Machine-learning estimates, not calculations

{"formula": "Cu2O", "sg": "Pn-3m", "case": "Mn migration by the interstitial mechanism, cuprite, charge +2", "xc": "surrogate r2SCAN", "activation energy for migration [eV]": 0.44}
{"formula": "β-Ga2O3", "case": "Pd atom at an interstitial site with charge +2", "xc": "surrogate HSE06", "kinetic barrier to long-range diffusion [eV]": 0.91}